Machine-learning estimates for real and hypothetical materials (not first-principles results).

ML-r²SCAN predicts that TbTlF4 [P3m1] has an E_form of -3.59 eV/atom.

ML-r2SCAN+rVV10 predicts that a-Ge26La53Se21 (remark: a learned potential made the glass) has a Young's modulus of elasticity of 48.1 GPa.